{"compound": "(011)-oriented Ag4B9Se9 surface", "space_group": "P-1", "system": "from the bulk band edges", "method": "ML-DFT (r2SCAN)", "ionization potential [eV]": 5.4}
{"compound": "(100)-oriented Ge3N4 surface", "space_group": "Fd-3m", "system": "from the bulk band edges", "method": "ML-hybrid DFT (HSE06)", "ionization potential [eV]": 6.9}
{"compound": "(011)-oriented Sr2CuInO4 surface", "space_group": "P2_1/c", "system": "from the bulk band edges", "method": "ML-hybrid DFT (HSE06)", "ionization potential [eV]": 4.5}
{"compound": "(001)-oriented Mg3Sb2 surface", "space_group": "P2/m", "system": "from the bulk band edges", "method": "ML-DFT (r2SCAN)", "ionization potential [eV]": 4.1}
{"compound": "(001)-oriented CaCrHf4O10 surface", "space_group": "P4/ncc", "system": "from the bulk band edges", "method": "ML-r²SCAN+U", "ionization potential [eV]": 4.0}
{"compound": "Ca9Ga3GeS12Br5", "space_group": "P1", "system": "(010) surface, from the bulk band edges", "method": "ML-hybrid DFT (HSE06)", "ionization potential [eV]": 5.8}
{"compound": "(01-1)-oriented SrCuP2O7 surface", "space_group": "P-1", "system": "from the bulk band edges", "method": "ML-hybrid DFT (HSE06)", "ionization potential [eV]": 8.0}
{"compound": "(111)-oriented Cs2O surface", "space_group": "Fm-3m", "system": "from the bulk band edges", "method": "ML-hybrid DFT (HSE06)", "ionization potential [eV]": 2.0}
{"compound": "(0001)-oriented BaSr2Nb2O8 surface", "space_group": "R-3m", "system": "from the bulk band edges", "method": "ML-hybrid DFT (HSE06)", "ionization potential [eV]": 5.6}
{"compound": "(100)-oriented elpasolite Rb2KFeF6 surface", "system": "from the bulk band edges", "method": "ML-r²SCAN+U", "ionization potential [eV]": 6.1}
{"compound": "(10-11)-oriented BaMg2NiH8 surface", "space_group": "P-3m1", "system": "from the bulk band edges", "method": "ML-hybrid DFT (HSE06)", "ionization potential [eV]": 4.9}
{"compound": "Ba3Al2MoO8", "space_group": "P-3m1", "system": "(10-13) surface, from the bulk band edges", "method": "ML-r²SCAN+U", "ionization potential [eV]": 3.6}
{"compound": "(130)-oriented Cs2PdBi2 surface", "space_group": "Cmcm", "system": "from the bulk band edges", "method": "ML-hybrid DFT (HSE06)", "ionization potential [eV]": 2.9}
{"compound": "(010)-oriented AgAuSeS surface", "space_group": "Cc", "system": "from the bulk band edges", "method": "ML-DFT (r2SCAN)", "ionization potential [eV]": 5.6}
{"compound": "(001)-oriented Ag2MgSiSe4 surface", "space_group": "I-42m", "system": "from the bulk band edges", "method": "ML-hybrid DFT (HSE06)", "ionization potential [eV]": 5.5}
{"compound": "(311)-oriented Al2Si2O7 surface", "space_group": "C2/c", "system": "from the bulk band edges", "method": "ML-DFT (r2SCAN)", "ionization potential [eV]": 8.4}
{"compound": "RbScTe4", "space_group": "P4/nbm", "system": "(201) surface, from the bulk band edges", "method": "ML-hybrid DFT (HSE06)", "ionization potential [eV]": 4.1}
{"compound": "(010)-oriented CaP2O6 surface", "space_group": "P2_12_12_1", "system": "from the bulk band edges", "method": "ML-hybrid DFT (HSE06)", "ionization potential [eV]": 10.6}
{"compound": "(11-20)-oriented CdCO3 surface", "space_group": "R-3c", "system": "from the bulk band edges", "method": "ML-hybrid DFT (HSE06)", "ionization potential [eV]": 8.0}
{"compound": "(010)-oriented Si2ON2 surface", "space_group": "Cmc2_1", "system": "from the bulk band edges", "method": "ML-DFT (r2SCAN)", "ionization potential [eV]": 7.2}
{"compound": "(001)-oriented HoBi2O4I surface", "space_group": "P4/mmm", "system": "from the bulk band edges", "method": "ML-DFT (r2SCAN)", "remark": "4f levels left out", "ionization potential [eV]": 6.8}
{"compound": "(1-10)-oriented Nb2Te9 surface", "space_group": "P-1", "system": "from the bulk band edges", "method": "ML-hybrid DFT (HSE06)", "ionization potential [eV]": 4.8}
{"compound": "(11-1)-oriented Mg3MnFe4Mo4O16 surface", "space_group": "Cm", "system": "from the bulk band edges", "method": "ML-r²SCAN+U", "ionization potential [eV]": 4.5}
{"compound": "PtO(OH)2", "space_group": "P212121", "system": "(012) surface, from the bulk band edges", "method": "ML-hybrid DFT (HSE06)", "ionization potential [eV]": 7.5}